| compound | space group | functional | estimated band-gap energy [eV] |
|---|---|---|---|
| Pd2SnBi | Pmmn | ML-r2SCAN+rVV10 | 0.00 |
| La3NiTe5 | P-1 | ML-r2SCAN | 0.06 |
| La27GeB53 | P-6m2 | ML-r2SCAN | 0.00 |
| Ba3AsI2 | C2/m | ML-r2SCAN+rVV10 | 0.00 |
| ScSeS | P21 | ML-r2SCAN | 0.63 |
| LuAu2ScSe2S2 | Pmc21 | ML-r2SCANh | 2.24 |
| ZrNi9Sn2 | P4/mmm | ML-r2SCAN | 0.00 |
| Al3C2N | R-3m | ML-r2SCANh | 1.37 |